{"compound": "La0.6Ga0.4O1.5 on top of InGaAs2", "method": "ML-r2SCAN with hybrid band edges", "remark": "a learned potential made the glass; this method failed a lab check", "CBO (La0.6Ga0.4O1.5 minus InGaAs2) [eV]": 2.4}
{"compound": "AlO0.6N0.6 on top of InSb", "method": "ML-r2SCAN with hybrid band edges", "remark": "a learned potential made the glass; this method failed a lab check", "CBO (Al1O0.6N0.6 minus InSb) [eV]": 2.7}
{"compound": "LuPrO3 on top of 1L-WSe2", "method": "ML-r2SCAN with hybrid band edges", "remark": "a learned potential made the glass; this method failed a lab check; 4f levels left out", "CBO (LuPrO3 minus WSe2) [eV]": 2.9}
{"compound": "Hf0.7Al0.3O1.85 on top of SiGe", "method": "ML-r2SCAN with hybrid band edges", "remark": "a learned potential made the glass; this method failed a lab check", "CBO (Hf0.7Al0.3O1.85 minus SiGe) [eV]": 2.1}
{"compound": "HfO1.22N0.52 on top of 1L-WSe2", "method": "ML-r2SCAN with hybrid band edges", "remark": "a learned potential made the glass; this method failed a lab check", "CBO (Hf1O1.22N0.52 minus WSe2) [eV]": 1.2}
{"compound": "amorphous Hf0.8Ga0.2O1.9 on GaAs", "method": "ML-r2SCAN with hybrid band edges", "remark": "a learned potential made the glass; this method failed a lab check", "CBO (Hf0.8Ga0.2O1.9 minus GaAs) [eV]": 1.9}
{"compound": "Hf0.9Ba0.1O1.9 on top of GaN", "method": "ML-r2SCAN with hybrid band edges", "remark": "a learned potential made the glass; this method failed a lab check", "CBO (Hf0.9Ba0.1O1.9 minus GaN) [eV]": 2.0}
{"compound": "amorphous B0.5Tb0.5O0.91N0.39 on GaN", "method": "ML-r2SCAN with hybrid band edges", "remark": "a learned potential made the glass; this method failed a lab check; 4f levels left out", "CBO (B0.5Tb0.5O0.91N0.39 minus GaN) [eV]": 2.1}
{"compound": "amorphous Nb0.7Si0.3O2.35 on InGaAs2", "method": "ML-r2SCAN with hybrid band edges", "remark": "a learned potential made the glass; this method failed a lab check", "CBO (Nb0.7Si0.3O2.35 minus InGaAs2) [eV]": 1.6}
{"compound": "Hf0.7Si0.3O2 on top of InAlAs2", "method": "ML-r2SCAN with hybrid band edges", "remark": "a learned potential made the glass; this method failed a lab check", "CBO (Hf0.7Si0.3O2 minus InAlAs2) [eV]": 2.2}
{"compound": "Zr0.8Ta0.2O2.1 on top of Si", "method": "ML-r2SCAN with hybrid band edges", "remark": "a learned potential made the glass; this method failed a lab check", "CBO (Zr0.8Ta0.2O2.1 minus Si) [eV]": 1.0}
{"compound": "Mg0.7Pr0.3O1.15 on top of 1L-MoS2", "method": "ML-r2SCAN with hybrid band edges", "remark": "a learned potential made the glass; this method failed a lab check; 4f levels left out", "CBO (Mg0.7Pr0.3O1.15 minus MoS2) [eV]": 3.3}
{"compound": "P0.6Hf0.4O1.22Ta0.52 on top of 4H-SiC", "method": "ML-r2SCAN with hybrid band edges", "remark": "a learned potential made the glass; this method failed a lab check", "CBO (P0.6Hf0.4O1.22Ta0.52 minus 4H-SiC) [eV]": 0.0}
{"compound": "B0.7Y0.3O1.09N0.27 on top of 4H-SiC", "method": "ML-r2SCAN with hybrid band edges", "remark": "a learned potential made the glass; this method failed a lab check", "CBO (B0.7Y0.3O1.09N0.27 minus 4H-SiC) [eV]": 1.8}
{"compound": "Er0.6Si0.4O1.7 on top of GaN", "method": "ML-r2SCAN with hybrid band edges", "remark": "a learned potential made the glass; this method failed a lab check; 4f levels left out", "CBO (Er0.6Si0.4O1.7 minus GaN) [eV]": 2.5}
{"compound": "amorphous GeO2 on InGaAs2", "method": "ML-r2SCAN with hybrid band edges", "remark": "a learned potential made the glass; this method failed a lab check", "CBO (GeO2 minus InGaAs2) [eV]": 1.7}
{"compound": "Hf0.7Nb0.3O2.15 on top of GaN", "method": "ML-r2SCAN with hybrid band edges", "remark": "a learned potential made the glass; this method failed a lab check", "CBO (Hf0.7Nb0.3O2.15 minus GaN) [eV]": 1.2}
{"compound": "Sm0.8Ta0.2O1.7 on top of GaN", "method": "ML-r2SCAN with hybrid band edges", "remark": "a learned potential made the glass; this method failed a lab check; 4f levels left out", "CBO (Sm0.8Ta0.2O1.7 minus GaN) [eV]": 1.5}
{"compound": "amorphous P0.8Mg0.2O1.4 on 4H-SiC", "method": "ML-r2SCAN with hybrid band edges", "remark": "a learned potential made the glass; this method failed a lab check", "CBO (P0.8Mg0.2O1.4 minus 4H-SiC) [eV]": 4.0}
{"compound": "Sr0.7Ga0.3O1.15 on top of GaN", "method": "ML-r2SCAN with hybrid band edges", "remark": "a learned potential made the glass; this method failed a lab check", "CBO (Sr0.7Ga0.3O1.15 minus GaN) [eV]": 1.2}
{"compound": "Er0.7Si0.3O1.41N0.16 on top of 1L-MoSe2", "method": "ML-r2SCAN with hybrid band edges", "remark": "a learned potential made the glass; this method failed a lab check; 4f levels left out", "CBO (Er0.7Si0.3O1.41N0.16 minus MoSe2) [eV]": 2.7}
{"compound": "B0.8Ge0.2O1.6 on top of GaN", "method": "ML-r2SCAN with hybrid band edges", "remark": "a learned potential made the glass; this method failed a lab check", "CBO (B0.8Ge0.2O1.6 minus GaN) [eV]": 3.6}
{"compound": "LaTaO4 on top of 1L-MoSe2", "method": "ML-r2SCAN with hybrid band edges", "remark": "a learned potential made the glass; this method failed a lab check", "CBO (LaTaO4 minus MoSe2) [eV]": 2.3}
{"compound": "amorphous Al0.6Y0.4O1.5 on Si", "method": "ML-r2SCAN with hybrid band edges", "remark": "a learned potential made the glass; this method failed a lab check", "CBO (Al0.6Y0.4O1.5 minus Si) [eV]": 1.7}